Task: estimate the ML-r2SCAN+rVV10 result for the zinc gallate (110)/aluminum phosphide (110) interface (remark: this method failed a lab check).
Answer: ideal work of separation (W_sep) 1.85 J m-2

Task: estimate the ML-r2SCAN result for a (103) slab of Ca2SnGeO6 (#87).
Answer: E_surf 1.44 J m-2

Task: estimate the ML-r2SCAN+rVV10 result for amorphous SiAsSe (atomic ratio Si:As:Se = 43:34:23) (remark: a learned potential made the glass).
Answer: energy of formation -0.06 eV/atom

Q: What does ML-r2SCAN+rVV10 give for amorphous Al30.2Si3.8Ta3.8O62.3 (remark: a learned potential made the glass)?
A: The density ρ is 3.82 g cm⁻³.

Task: estimate the ML-r2SCAN result for Rh and Ta on each other's sites in TaRh2 (Pnma) (charge: 0).
Answer: energy cost of swapping two nearby atoms 2.33 eV

Task: estimate the ML-HSE06 result for interstitial V in HfV3O9 (P21/c) (remark: further charges may be stable).
Answer: (-/0) thermodynamic transition level above the valence band edge 2.54 eV

Task: estimate the ML-r2SCAN result for YHf4N5 (#11).
Answer: shear modulus 171 GPa

Q: What does ML-HSE06+SOC give for the In0.625Al0.1875Ga0.1875As/Al0.5Ga0.5As0.9375Sb0.0625 heterojunction on InP(110) (remark: this method failed a lab check)?
A: The valence band offset ΔEv (positive if lower in Al0.5Ga0.5As0.9375Sb0.0625) is -0.01 eV.

Q: What does ML-r2SCAN+rVV10 give for monolayer h-BN on Y(10-10)?
A: The work of separation without relaxation is 0.82 J m-2.

Task: estimate the ML-r2SCAN+rVV10 result for a (31-1) slab of LaGaSe2 (#11).
Answer: E_surf 0.66 J m-2

Task: estimate the ML-r2SCAN+U result for AlInSnO5 (#4).
Answer: E_f -2.31 eV/atom

Task: estimate the ML-r2SCAN result for Hf15In3Si9N4 (#44).
Answer: plasma energy ħω_p 2.35 eV